Crystal	Space group	Method	Bulk modulus [GPa]
V6Mn11O26	P-1, triclinic	ML-r2SCAN meta-GGA	129
Pb3NbTi5	P6_3/mcm, hexagonal	ML-r2SCAN meta-GGA	112
YLa2O4Cl	P4/mmm	ML-r2SCAN meta-GGA	80
Y5PSe4	I4/mmm, tetragonal	ML-r²SCAN+rVV10	84
Sb2S3	P21/m	ML-r2SCAN meta-GGA	22
Y8Zr3C3S4O2	P1	ML-r2SCAN meta-GGA	113
In5Pd2Zr4	P2/m, monoclinic	ML-r2SCAN meta-GGA	102
AlPdTm	P-62m, hexagonal	ML-r2SCAN meta-GGA	109
Hg2Mn2TiLiO7	Cc, monoclinic	ML-r²SCAN+U	83
ZrHoSb	I4/mmm, tetragonal	ML-r2SCAN meta-GGA	86
Y3Al2Sb4Ru6Au5O30	Pm	ML-r2SCAN meta-GGA	137
Zr4AcS8	R-3m, rhombohedral	ML-r2SCAN meta-GGA	50